Estimates from a network trained on simulations (not calculations).

Ba3Bi2Se6 (space group R-3m), at 300 kelvin / ML-r²SCAN+rVV10 / phonon thermal diffusivity: 1.0 mm²/s